Compound & Space group & Method & Longitudinal sound speed [km/s] \\
\hline
Ir$_4$Mo$_4$Ga$_3$V$_2$La$_3$ & F$\bar{4}$3m & ML-r2SCAN & 4.7 \\
Al$_3$Ag$_4$MgLa$_2$ & P$\bar{4}$m2 & ML-r2SCAN & 4.1 \\
V$_7$ZrC$_8$IBr$_7$N$_{16}$ & P2$_1$ & ML-r2SCAN+rVV10 & 3.9 \\
PtCs$_2$S$_2$ & Immm & ML-r2SCAN & 3.2 \\
Mn$_6$Y$_3$Ge$_2$ & Im$\bar{3}$m & ML-r2SCAN & 4.8 \\
Ta$_4$Te$_{10}$Pb$_3$O$_3$ & Fm$\bar{3}$m & ML-r2SCAN+rVV10 & 2.9 \\
Rh$_2$Pt$_6$Ag$_2$GaCa$_4$ & Cccm & ML-r2SCAN & 4.1 \\
Ni$_2$Co$_2$Al$_2$ZrMg & Fm$\bar{3}$m & ML-r2SCAN & 6.4 \\
germanium difluoride & P2$_1$2$_1$2$_1$ & ML-r2SCAN+rVV10 & 2.8 \\
Ti$_2$CuS$_4$ & C2/m & ML-r2SCAN & 5.9 \\
Mn$_4$WTi$_5$ & P4/mmm & ML-r2SCAN & 4.5 \\
In$_3$AgPd$_2$Y$_2$La & Amm2 & ML-r2SCAN & 4.0 \\